Rough figures, taken from calculations and perturbed at random

1. beta-Si₃N₄ (space group P6₃/m, #176), Si_{N}-Ti_{Si} pair: approximate DFT-HSE06 (remark: some electrons of Si_N–Ti_Si(-4) may be the host's own; Si_N–Ti_Si(-4) may not be converged) E_bind for (Si_{N}–Ti_{Si})⁻⁴ from Si_{N}⁻¹ + Ti_{Si}⁻² + e⁻ (> 0 is attractive) 0 eV
2. rutile SnO2 (space group P42/mnm), Ta on Sn's site next to a vacancy of O: approximate DFT-HSE06 (+3/+1) CTL above the VBM 2.73 eV
3. α-quartz SiO₂, As_{Si}-S_{O} pair: approximate DFT-HSE06 (0/−1) CTL above the VBM 4.49 eV
4. wurtzite BeO (space group P6₃mc, #186), Li_{Be}-V_{O} pair: approximate DFT-HSE06 (+1/0) CTL above the VBM 4.4 eV
5. orthorhombic hafnium oxide (HfO₂) (space group Pca2₁, #29), Sc_{Hf}-Y_{Hf} pair: approximate DFT-HSE06 (remark: the host may rearrange around Sc_Hf–Y_Hf(0)) (0/−2) CTL below the CBM 5.25 eV
6. CuAu-I ordered InGaAs₂, Be_{Ga}-S_{As} pair, an ordered alloy: approximate DFT-HSE06 E_bind for (Be_{Ga}–S_{As})⁰ from Be_{Ga}⁻¹ + S_{As}⁺¹ (> 0 is attractive) 0.44 eV
7. beta-Ga₂O₃, Ge_{Ga}-Ti_{Ga} pair: approximate DFT-HSE06 E_bind for (Ge_{Ga}–Ti_{Ga})⁺² from Ge_{Ga}⁺¹ + Ti_{Ga}⁺¹ (> 0 is attractive) -0.42 eV
8. anatase TiO2 (space group I41/amd), vacancy of Ti next to interstitial H: approximate DFT-HSE06 (remark: the host may rearrange around v_Ti–H_i(0); the host may rearrange around v_Ti(0)) E_bind for neutral pair from neutral constituents (> 0 is attractive) 2.39 eV
9. monoclinic ZrO2 (space group P21/c), La on Zr's site next to Y on Zr's site: approximate DFT-HSE06 (remark: the host may rearrange around La_Zr–Y_Zr(+1)) (+1/0) CTL below the CBM 5.09 eV
10. CdTe (space group F-43m), Al migration by the interstitial mechanism, zinc-blende, charge +1: approximate DFT-HSE06 migration barrier in all three dimensions 0.28 eV
11. zinc-blende GaAs (space group F-43m), As on Ga's site next to O on As's site: approximate DFT-HSE06 (+1/−1) CTL above the VBM 1.79 eV
12. 2H-MoS₂, N_{S}-O_{S} pair: approximate DFT-HSE06 E_bind for (N_{S}–O_{S})⁻¹ from N_{S}⁻¹ + O_{S}⁰ (> 0 is attractive) -0.34 eV
13. 3C-SiC (space group F4̄3m, #216), B_{Si}-V_{C} pair: approximate DFT-HSE06 E_bind for Fermi level at the valence band maximum (> 0 is attractive) 1.97 eV
14. alpha-Al₂O₃ (space group R3̄c, #167), Si_{Al}-V_{Al} pair: approximate DFT-HSE06 (remark: Si_Al–v_Al(-4) may not be converged; Si_Al–v_Al can rearrange into a lower defect; v_Al can rearrange into a lower defect) E_bind for (Si_{Al}–V_{Al})⁻⁴ from Si_{Al}⁻¹ + V_{Al}⁻³ (> 0 is attractive) -0.19 eV
15. cubic copper oxide (Cu₂O) (space group Pn3̄m, #224), V_{Cu}-Hᵢ pair: approximate DFT-HSE06 E_bind for (V_{Cu}–Hᵢ)⁰ from V_{Cu}⁻¹ + Hᵢ⁺¹ (> 0 is attractive) 2.97 eV
16. BAs (space group F-43m), Al migration by the interstitial mechanism, zinc-blende, charge +1: approximate DFT-HSE06 (remark: In r2SCAN a form with the displaced host atom further from the guest, or the host further rearranged, lies up to 0.7 eV below the lowest compact form) migration barrier in all three dimensions 0.88 eV
17. zinc-blende InP (space group F-43m), Be on In's site next to P on In's site: approximate DFT-HSE06 E_bind for (Be_{In}–P_{In})⁰ from Be_{In}⁻¹ + P_{In}⁺¹ (> 0 is attractive) 0.46 eV
18. cubic Sc2O3 (space group Ia-3), N on O's site next to Si on Sc's site: approximate DFT-HSE06 (+4/+3) CTL above the VBM 1.23 eV
19. 2H-AlN, Ge_{Al}-Sc_{Al} pair: approximate DFT-HSE06 E_bind for (Ge_{Al}–Sc_{Al})⁻¹ from Ge_{Al}⁻¹ + Sc_{Al}⁰ (> 0 is attractive) 0.28 eV
20. Y2O3 (space group Ia-3), Be migration by the vacancy mechanism, bixbyite, on Y's site, paired with a vacancy of Y, charge -4: approximate DFT-HSE06 (remark: The guest and the vacancy have formal charges of one sign, so they may repel, and be kept together only by the definition) migration barrier in all three dimensions 1.97 eV
21. cubic CaF₂, V_{Ca}-V_{F} pair: approximate DFT-HSE06 (remark: the host may rearrange around v_Ca–v_F(+2); a lower state of v_Ca–v_F(+2) may be missing; the host may rearrange around v_Ca–v_F(+1)) (+2/+1) CTL below the CBM 8.97 eV
22. wurtzite GaN (space group P6₃mc, #186), Si_{Ga}-V_{Ga} pair: approximate DFT-HSE06 (−1/−2) CTL above the VBM 1.63 eV
23. monoclinic indium gallium zinc oxide (InGaZnO₄) (space group P2/m, #10), Li_{Zn}-Mg_{Zn} pair, an ordered alloy: approximate DFT-HSE06 E_bind for (Li_{Zn}–Mg_{Zn})⁰ from Li_{Zn}⁰ + Mg_{Zn}⁰ (> 0 is attractive) 0.53 eV
24. zinc blende ZnSe, V_{Se}-V_{Se} pair: approximate DFT-HSE06 E_bind for (V_{Se}–V_{Se})⁺² from V_{Se}⁰ + V_{Se}⁺² (> 0 is attractive) 0.54 eV
25. cubic BN (space group F4̄3m, #216), diffusion of the Al_{B}-V_{B} complex, zinc-blende, charge state -3: approximate DFT-HSE06 migration barrier in all three dimensions 3.32 eV
26. zinc-blende AlAs (space group F-43m), Si on Al's site next to interstitial H: approximate DFT-HSE06 E_bind for Fermi level in the middle of the gap (> 0 is attractive) 0.67 eV
27. orthorhombic Si₂N₂O (space group Cmc2₁, #36), migration of the Ar interstitial, orthorhombic, charge state 0: approximate DFT-HSE06 Em along [0 0 1] 0.48 eV
28. diamond (C), Al_{C}-S_{C} pair: approximate DFT-HSE06 E_bind for (Al_{C}–S_{C})⁰ from Al_{C}⁻¹ + S_{C}⁺¹ (> 0 is attractive) 1.49 eV
29. rhombohedral LaAlO3 (space group R-3c), Mg on Al's site: approximate DFT-HSE06 (0/−1) CTL above the VBM 0.21 eV
30. monoclinic hafnium zirconium oxide (HfZrO₄) (space group Pc, #7), La_{Hf}-Ta_{Hf} pair, an ordered alloy: approximate DFT-HSE06 (remark: some electrons of La_Hf–Ta_Hf(-3) may be the host's own) E_bind for (La_{Hf}–Ta_{Hf})⁻³ from La_{Hf}⁻¹ + Ta_{Hf}⁻² (> 0 is attractive) -0.2 eV
31. HfSiO4 (space group I41/amd), F on O's site next to a vacancy of Hf: approximate DFT-HSE06 (remark: the host may rearrange around F_O–v_Hf(+2); a lower state of F_O–v_Hf(+2) may be missing; the host may rearrange around F_O–v_Hf(+1)) (+2/+1) CTL above the VBM 0.89 eV
32. bixbyite In₂O₃, Al_{In}-N_{O} pair: approximate DFT-HSE06 E_bind for (Al_{In}–N_{O})⁺² from Al_{In}⁰ + N_{O}⁺² (> 0 is attractive) 1.34 eV